Surrogate-model predictions

With ML-predicted HSE, we obtain for the Ba$_{Al}$-Se$_{O}$ complex in theta-aluminum(III) oxide (space group C2/m) a binding energy (Ba$_{Al}^{+1}$ + Se$_{O}^{+1}$ → (Ba$_{Al}$–Se$_{O}$)$^{+2}$, positive = bound) of 2.15 eV.